Estimated by a model fitted to DFT

{"compound": "Pm-3m HoTl (100) on top of Fm-3m Rh (111)", "method": "surrogate r2SCAN+rVV10", "work of separation W_sep [J/m^2]": 4.5}
{"compound": "I4/m Hf5Te4(100) on Pm-3m Cu3Au(100)", "method": "surrogate r2SCAN+rVV10", "work of separation W_sep [J/m^2]": 1.6}
{"compound": "Fm-3m Al (111) on top of P-6m2 InSe (0001)", "method": "surrogate r2SCAN+rVV10", "remark": "this method failed a lab check: work of separation", "work of separation W_sep [J/m^2]": 0.4}
{"compound": "Cmcm InVO4(010) on P63/mmc MoS2(0001)", "method": "surrogate r2SCAN+rVV10", "work of separation W_sep [J/m^2]": 0.3}
{"compound": "Pm-3m Fe4N (110) on top of I4/mmm Rb2HgO2 (110)", "method": "surrogate r2SCAN+rVV10", "remark": "this method failed a lab check: work of separation", "work of separation W_sep [J/m^2]": 2}
{"compound": "Cmmm Nb5B6 (010) on top of I41/a CaWO4 (101)", "method": "surrogate r2SCAN+rVV10", "remark": "this method failed a lab check: work of separation", "work of separation W_sep [J/m^2]": 1.5}
{"compound": "Fm-3m PtSn2 (110) on top of Fm-3m InTe (100)", "method": "surrogate r2SCAN+rVV10", "work of separation W_sep [J/m^2]": 0.7}
{"compound": "P63/mmc Ti (10-11) on top of I4/mmm K2MgH4 (001)", "method": "surrogate r2SCAN+rVV10", "remark": "this method failed a lab check: work of separation", "work of separation W_sep [J/m^2]": 0.9}
{"compound": "F-43m YPtSb (110) on top of R-3m NaErS2 (10-14)", "method": "surrogate r2SCAN+rVV10", "work of separation W_sep [J/m^2]": 0.9}
{"compound": "Ce (111)/BN (110) (zinc blende structure) stack", "method": "surrogate r2SCAN+rVV10", "remark": "this method failed its lab check", "work of separation W_sep [J/m^2]": 2}
{"compound": "Pm-3n Mo3Ga (100) on top of Pm-3m FeNi3 (100)", "method": "surrogate r2SCAN+rVV10", "work of separation W_sep [J/m^2]": 5.2}
{"compound": "Cmcm FeAl6 (100) on top of Fm-3m PbSe (100)", "method": "surrogate r2SCAN+rVV10", "remark": "this method failed a lab check: work of separation", "work of separation W_sep [J/m^2]": 0.9}
{"compound": "Im-3m Na (100) on top of Pmmn Cu3Al (001)", "method": "surrogate r2SCAN+rVV10", "work of separation W_sep [J/m^2]": 1.3}
{"compound": "Fm-3m Au (100) on top of P63mc CdS (0001)B", "method": "surrogate r2SCAN+rVV10", "remark": "this method failed a lab check: work of separation", "work of separation W_sep [J/m^2]": 1}
{"compound": "P63/mmc NbSe2 (0001) on top of Fd-3m HfW2 (111)", "method": "surrogate r2SCAN+rVV10", "work of separation W_sep [J/m^2]": 2.8}
{"compound": "P6222 NbSi2 (10-11) on top of P63/mmc PdTe (10-11)", "method": "surrogate r2SCAN+rVV10", "work of separation W_sep [J/m^2]": 2.3}
{"compound": "Fd-3m LaRh2 (100) on top of I4/mcm Ta2Ni (211)", "method": "surrogate r2SCAN+rVV10", "work of separation W_sep [J/m^2]": 4.3}
{"compound": "AgMg (110)/Y-terminated YB2 (11−21) (aluminium diboride structure) stack", "method": "surrogate r2SCAN+rVV10", "remark": "this method has passed no lab check, and failed one on pairs that react", "work of separation W_sep [J/m^2]": 1.5}
{"compound": "I41/amd Mo2N (001) on top of Pm-3m PdCu3 (100)", "method": "surrogate r2SCAN+rVV10", "work of separation W_sep [J/m^2]": 3.1}
{"compound": "P63/mmc Nb2AlC (0001) on top of I-42d AgInS2 (110)", "method": "surrogate r2SCAN+rVV10", "remark": "this method failed a lab check: work of separation", "work of separation W_sep [J/m^2]": 3.1}
{"compound": "Fd-3m NdMg2 (110) on top of P4/mbm Mo3B2 (201)", "method": "surrogate r2SCAN+rVV10", "work of separation W_sep [J/m^2]": 3.2}
{"compound": "I4/mmm MoSi2(001) on R-3 Y6WO12(11-20)", "method": "surrogate r2SCAN+rVV10", "remark": "this method failed a lab check: work of separation", "work of separation W_sep [J/m^2]": 1.2}
{"compound": "Cd(0001) on VSi-ended V3Si(001) (A15 structure)", "method": "surrogate r2SCAN+rVV10", "remark": "this method has passed no lab check, and failed one on pairs that react", "work of separation W_sep [J/m^2]": 2.1}
{"compound": "C2/m Ta2Te3 (20-1) on top of Pnma Pt2Ge3 (201)", "method": "surrogate r2SCAN+rVV10", "work of separation W_sep [J/m^2]": 0.7}